# A fitted model's guesses

CsNaPdSb2 [Cmcm] | ML-r²SCAN+rVV10 | hole mass 0.76 m_e
Rb2RuTe3O12 [R-3m] | ML-r2SCAN | hole mass 6.1 m_e
PAt2Cl [C2/m] | ML-r²SCAN+rVV10 | hole mass 0.85 m_e
C4H14ZnN8O6 [P-1] | ML-r²SCAN+rVV10 | hole mass 10.5 m_e